compound & space group & case & method & energy to exchange two nearby atoms [eV] \\
\hline
Cr$_3$Ga$_2$Cu$_2$Pb$_4$O$_{17}$ & P6$_3$mc, hexagonal & pair of Ga_Cr and Cr_Ga antisite defects, charge: 0 & ML-r2SCAN+U & 0.0 \\
ZrSc$_3$N$_4$ & Pm$\bar{3}$m, cubic & pair of Zr_Sc and Sc_Zr antisite defects, charge: 0 & ML-r2SCAN & -0.1 \\
YTa4C4 & I4/m & Ta and Y on each other's sites, charge: 0 & ML-r2SCAN & 2.9 \\
Ti$_5$Se & C2/m, monoclinic & pair of Se_Ti and Ti_Se antisite defects, charge: 0 & ML-r2SCAN+rVV10 & 2.0 \\
Y$_2$CoGe & Amm2, orthorhombic & pair of Y_Co and Co_Y antisite defects, charge: 0 & ML-r2SCAN & 2.4 \\
NbN & P$\bar{6}$m2, hexagonal & pair of N_Nb and Nb_N antisite defects, charge: 0 & ML-r2SCAN & 15.2 \\
Ta3RhB3 & Cmcm & Ta and Rh on each other's sites, charge: 0 & ML-r2SCAN & 2.0 \\
Mn3Nb6O11 & P-3m1 & Mn and Nb on each other's sites, charge: 0 & ML-r2SCAN & 2.3 \\
Ca$_7$Hg(O$_2$)$_8$ & P$\bar{4}$m2, tetragonal & pair of Ca_Hg and Hg_Ca antisite defects, charge: 0 & ML-r2SCAN & 0.6 \\
ZnGeAs$_2$ & I$\bar{4}$2d, tetragonal & pair of Ge_Zn and Zn_Ge antisite defects, charge: 0 & ML-r2SCAN+rVV10 & 0.9 \\
P2S5 & Fdd2 & P and S on each other's sites, charge: 0 & ML-r2SCAN & 2.7 \\
Zr$_8$Mn$_2$Al$_5$FeCo$_6$ & P1, triclinic & pair of Co_Fe and Fe_Co antisite defects, charge: 0 & ML-r2SCAN & -0.1 \\